Approximate values from a learned model for possibly hypothetical materials (not first-principles results)

ML-r2SCAN+rVV10 run on amorphous Si34Hf29Al22La15 oxynitride with 77% N (remark: a learned potential made the glass) finished: average nearest-neighbor bond length = 2.070 Å
ML-r2SCAN meta-GGA run on ZrRh₃Ge₂ (P2₁/m) finished: spectral reflectance R(λ) at 650 nm = 52.0 %
ML-r2SCAN meta-GGA run on La₂Au (R3̄m) finished: second-order elastic constant C33 = 52 GPa
ML-r2SCAN meta-GGA run on CoNi₈Au₃ (P1̄) finished: maximum plasma frequency = 5.33 eV
ML-r2SCAN meta-GGA run on Ba₂Rh₃InSn₄ (P4̄m2) finished: Im ε_inter at ħω = 0.75 eV = 41.2
ML-r2SCAN meta-GGA run on Ca4MgKO (Cmcm) finished: volume per atom = 32.0 Å3/atom
ML-r2SCAN meta-GGA run on Y₂Pt₃B₆ (Cmmm) finished: second-order elastic constant C11 = 348 GPa
ML-r2SCAN+rVV10 run on Ba8Sr4Te9Se3 (P2) finished: cohesive energy with SOC = 4.31 eV/atom
ML-r2SCAN meta-GGA run on Sr₂Mg₂B₂TeO₁₀ (Cmce) finished: electron effective mass along [001] = 0.64 mₑ
ML-r2SCAN meta-GGA run on Gd₂Mn₃Cu₉Sb₇ (P6̄) finished: spin polarization of the current = 5 %
ML-r2SCAN+rVV10 run on FeInIrS₅ (Cc) finished: second-order elastic constant C33 = 106 GPa
ML-r2SCAN meta-GGA run on Sc₁₀Al₈NiPd (I4/mmm) finished: VLT (10 nm film) = 23.1 %
ML-r2SCAN+rVV10 run on beryllium selenide (Pmmn) finished: estimated band gap volume deformation potential = 2.76 eV
ML-r2SCAN+U run on CdAlW₂O₈ (C2/c) finished: bulk modulus of elasticity = 158 GPa
ML-r2SCAN shifted to the HSE06 gap+SOC run on CsLiMgPo2 (P1) finished: threshold energy for direct absorption of 1 per micrometer = 1.87 eV
ML-r2SCAN meta-GGA run on Mg₂YSbO₆ (Pc) finished: energy difference between the first and second conduction bands = 1.24 eV